ML-r2SCAN, quasi-harmonic to first order gives In$_{7}$Ni$_{16}$SbS$_{32}$ [P4/mbm, tetragonal] a mean linear thermal expansion coefficient at 300 K from r2SCAN of 7.9 ppm/K.